ML-r2SCAN+rVV10 with HSE06 band edges gives a P6_3mc ZnS(0001)A [4H polytype]/R-3c Al2O3(0001) junction, coincidence cell 4 a ΔEc (film relative to the substrate) of -4.00 eV.